CoFeTe3 (R3c) was studied in ML-r²SCAN+rVV10, where its spin polarization ratio at the Fermi energy (absolute value) equals 1.9 %.